Neural-network predictions for possibly hypothetical materials (not first-principles results)

tetragonal Nb3Si(110) contact on cubic GaP(110) / ML-r2SCAN+rVV10 with HSE06 band edges (remark: this method failed a lab check) / electron barrier: 1.23 eV
NiAl4HfO9 (space group P-1) / ML-r2SCAN+U / shear modulus: 114 GPa